These calculated values have been blurred a little, so none is exact

Task: estimate the approximate HSE06 result for the fluorine-silicon pair (Fᵢ–Si_C) in 4H-SiC (space group P6₃mc).
Answer: transition level (3+/+) above Ev 0.44 eV

Q: What does approximate HSE06 give for the titanium-gallium pair (TiAl–GaAl) in α-Al₂O₃ (space group R3̄c)?
A: The donor level (+/0) above Ev is 3.8 eV.

Task: estimate the approximate HSE06 result for the vacancy-selenium pair (VGa–SeAs) in GaAs (remark: v_Ga can rearrange into a lower defect).
Answer: Eb (neutral defects, energy cost of separating the pair) 2.49 eV

Q: What does approximate r2SCAN give for tantalum-vacancy-assisted migration of tantalum-site palladium in TaN (space group P6̄m2) (WC-type)?
A: The migration energy for two-dimensional diffusion in the (0 0 1) plane is 3.09 eV.